Compound, Space group, Theory, ion-clamped dielectric constant
Ba2Al2Te5, P1, ML-r2SCAN and r2SCAN+rVV10, 6.29